According to ML-r2SCAN+rVV10, Na₅TlF₈ (space group I4̄, #82) has a hole effective mass of 12 m_0.

According to ML-r²SCAN, Y₂Mo₂O₉ (space group P2₁/c, #14) has a hole effective mass of 8 m_0.

According to ML-r2SCAN+rVV10, C₆H₆Br₂O₃ (space group C2/c, #15) has a hole effective mass of 5 m_0.

At the ML-r2SCAN+rVV10 level, Ba₃AlSb₃ (space group Pnma, #62) shows a hole effective mass of 0.7 m_0.

At the ML-r²SCAN level, TaAlVO6 (space group Cmmm) shows a hole effective mass of 7 m_0.

According to ML-r2SCAN+rVV10, Ba₂Ag₃CuSn₂Se₈ (space group P1, #1) has a hole effective mass of 0.5 m_0.

At the ML-r²SCAN level, Bi₂Ge₃Se₆ (space group Cm, #8) shows a hole effective mass of 0.4 m_0.

At the ML-r²SCAN level, KU(AsO₄)₂ (space group C2/c, #15) shows a hole effective mass of 27 m_0.

At the ML-r²SCAN level, Mg2B2O5 (space group I-4m2) shows a hole effective mass of 3.0 m_0.

At the ML-r2SCAN+rVV10 level, C₁₂H₁₈CuN₄O₄ (space group P2₁, #4) shows a hole effective mass of 18 m_0.

According to ML-r²SCAN, Na₂SnSeO₆ (space group P3̄1c, #163) has a hole effective mass of 14 m_0.

According to ML-r2SCAN+rVV10, Li₃SiO₄·8H₂O (space group P1, #1) has a hole effective mass of 25 m_0.

According to ML-r²SCAN, YCoH₄ (space group Cmcm, #63) has a hole effective mass of 1.2 m_0.

At the ML-r²SCAN level, Ba₃V₂S₈ (space group C2/c, #15) shows a hole effective mass of 1.8 m_0.

According to ML-r2SCAN+rVV10, Ba₂BeP₂ (space group Cmc2₁, #36) has a hole effective mass of 0.5 m_0.

According to ML-r2SCAN+rVV10, C₇H₇NO₂S (space group P2₁/c, #14) has a hole effective mass of 7 m_0.